ML-HSE06+SOC gives the Si/Ge1−xSnx (x = 0.0625) heterojunction, (001) orientation, at the in-plane lattice constant of Si0.96Ge0.04 (remark: this method failed a lab check) a conduction band offset ΔEc (positive if lower in the first layer) of 0.37 eV. ML-HSE06+SOC predicts that the Ge1−xSnx (x = 0.125)/Si0.875Ge0.0625Sn0.0625 heterojunction, (110) orientation, at the in-plane lattice constant of Si (remark: this method failed a lab check) has a conduction band offset ΔEc (positive if lower in the first layer) of 0.04 eV.